# Surrogate-model predictions for materials that may not exist (not simulated directly)

[ML-r2SCAN shifted to the HSE06 gap] monoclinic C2Cl4O2 in P21/c: 589 nm absorption coefficient due to k-conserving transitions = 0 per μm
[ML-r²SCAN] orthorhombic IrMgPdY in Amm2: real part of the relative permittivity at 633 nm = -5